The following values are all machine-learning estimates of the named functional's results, rather than calculations or measurements. Some random noise has been added.

The predicted incremental interstitial binding energy for an extra Pd atom between lattice sites held at the Al4V complex in silicon (remark: all defects neutral), using ML-estimated HSE06, is about 2.2 eV.
Within ML-estimated r2SCAN, the segregation energy per atom (most stable interface position minus a position inside the semiconductor) for the Nb3Ge (A15)/Ge(110) interface with an extra Mn atom between lattice sites (remark: an idealized interface) comes to -3.3 eV.
With ML-estimated r2SCAN+rVV10, the work of separation (relaxed, with the impurity staying on whichever surface gives the lower energy) for the Nb(110)/S-ended 211 MAX-type Ti2SC(0001) boundary decorated with S at a dose of 9.0e14 cm^-2 (remark: this method has passed no lab check, and failed one on pairs that react) is about 0.4 J/m2.
With ML-estimated r2SCAN, the interfacial segregation energy for C at an interstitial site at an interface site in the Cr/Si(001) stack (remark: an idealized interface) is -1.9 eV.
The ML-estimated HSE06 number for the binding energy of the added interstitial of a vacancy whose nearest neighbours include one Zn in Si with an interstitial Pd atom attached (remark: all defects neutral) is about 3.48 eV.
For the N-on-Si substitution in the interfacial region of ZrVSi/SiGe(001) (remark: an idealized interface), the bulk-to-interface segregation energy at the ML-estimated r2SCAN level of theory is -3.2 eV.
The predicted neutral complex binding energy for the Pd-on-Si substitution with the Be_Si substitutional defect as its nearest neighbour in silicon, using ML-estimated HSE06, is 1.1 eV.
In the ML-estimated HSE06 description of one Al atom in place of a host Si atom as a nearest neighbour of B at an interstitial site in SiGe, ordered as zinc blende (the real alloy is random), the pair binding energy (energy of the isolated neutral defects minus that of the neutral pair) is 2.2 eV.
[ML-estimated r2SCAN+rVV10] The relaxed work of separation for Ir(111) on Ta2O5(110) (B-type pentoxide structure) with P impurities at 8.2e14 cm⁻² trapped beneath the film (remark: this method failed a lab check: a work of adhesion's change between two substrates) is 0.8 J/m².
